Approximate values from a learned model for known or invented materials (not simulated directly)

When the (001) surface of CuZn2Au (space group Cmcm) is calculated with ML-DFT (r2SCAN), the vacuum work function is 4.59 eV.
When Nd2Rb4S5 (space group No. 2) is calculated with ML-hybrid DFT (HSE06), the electronic contribution to the dielectric constant is 3.89.
When CrGa2Ru4Zn (space group No. 166) is calculated with ML-DFT (r2SCAN), the shear modulus is 103 GPa.
We ran an ML model of a learned potential on amorphous Se-Sb-Ge-Te (36 at.% Sb, 13 at.% Ge and 10 at.% Te, balance Se) and found that its density is 5.25 g/cm³.